README: all listed values are machine-learned estimates of what the stated method would give and should not be cited as calculations or measurements. Some random noise has been added.

Q: What is the ML-estimated HSE06 binding energy (neutral pair relative to its separate neutral parts, positive if bound) for one Sc atom in place of a host Te atom as a nearest neighbour of one Zr atom in place of a host Te atom in monolayer MoTe2? A: about 0.6 eV.
In this work, the neutral-pair binding energy (positive when the pair is more stable than its separate neutral parts) for an empty As lattice site in the first coordination shell of the Re-on-B substitution in BAs (F-43m) at the ML-estimated HSE06 level is 3.90 eV.
Using ML-estimated HSE06, we find that the association energy (energy released on pairing, with all species neutral) for the H-on-As substitution and the Pd_i defect side by side in zinc-blende GaAs is 2.6 eV.
In the ML-estimated HSE06 description of the Ba_Te substitutional defect directly beside O at a site normally held by Mo in monolayer MoTe2 (remark: all defects neutral), the pairwise binding energy is 3.3 eV.
